Estimated by a model fitted to DFT

Q: What does surrogate HSE06 give for Ti on Ge's site next to Ti on Ge's site in alpha-quartz GeO2 (space group P3121)?
A: The binding energy Eb (Ti_Ge[0] + Ti_Ge[0] → (Ti_Ge-Ti_Ge)[0], positive = bound) is 0.04 eV.

Q: What does surrogate HSE06 give for a pair made of vanadium at a substitutional site and a chromium interstitial in Si?
A: The binding energy Eb (neutral pair from neutral constituents, positive = bound) is 1.32 eV.